Properties predicted by machine learning for materials that may not exist.

* Ru-ended RuSi(111)/Co(0001) interface: ML-r²SCAN+rVV10 (remark: this method failed a lab check) work of separation 3.7 J m⁻²
* ZnAl₂O₄(001)/Sr(001) interface: ML-r²SCAN+rVV10 (remark: this method failed a lab check) work of separation 1.1 J m⁻²
* Ti-ended PbTiO₃(100)/Ru(0001) interface: ML-r²SCAN+rVV10 (remark: this method failed a lab check) work of separation 2.0 J m⁻²
* Co(0001) on Si3N4(10−10) (α-silicon nitride structure): ML-r²SCAN+rVV10 (remark: this method failed a lab check) work of separation 2.5 J m⁻²
* α-cristobalite-structured SiO₂(001)/Pb(111) interface: ML-r²SCAN+rVV10 (remark: this method failed a lab check) work of separation 1.1 J m⁻²
* zinc blende-structured SiC(110)/Tl(0001) interface: ML-r²SCAN+rVV10 (remark: this method failed a lab check) work of separation 1.3 J m⁻²
* baddeleyite-structured ZrO₂(001)/Os(0001) interface: ML-r²SCAN+rVV10 (remark: this method failed a lab check) work of separation 1.7 J m⁻²
* Li₂SiO₃(100)/Mg(0001) interface: ML-r²SCAN+rVV10 (remark: this method failed a lab check) work of separation 0.3 J m⁻²
* In(101) on SnO2(110) (rutile structure): ML-r²SCAN+rVV10 (remark: this method failed a lab check) work of separation 1.3 J m⁻²
* B-ended MgB₂(0001)/Ca(001) interface: ML-r²SCAN+rVV10 (remark: this method failed a lab check) work of separation 3.5 J m⁻²
* tungsten carbide-structured TaN(101̄0)/Pd(001) interface: ML-r²SCAN+rVV10 (remark: this method failed a lab check) work of separation 2.7 J m⁻²
* Ga(010) on Sr-ended SrVO3(001) (cubic perovskite structure): ML-r²SCAN+rVV10 (remark: this method failed a lab check) work of separation 0.9 J m⁻²
* MgO(110)/Bi(0001) interface: ML-r²SCAN+rVV10 (remark: this method failed a lab check) work of separation 0.5 J m⁻²
* NbSi₂(0001)/La(111) interface: ML-r²SCAN+rVV10 (remark: this method failed a lab check) work of separation 2.9 J m⁻²
* diamond-structured C(111)/W(110) interface: ML-r²SCAN+rVV10 (remark: this method failed a lab check) work of separation 3.0 J m⁻²
* Ta₂O₅(110)/Tl(0001) interface: ML-r²SCAN+rVV10 (remark: this method failed a lab check) work of separation 0.6 J m⁻²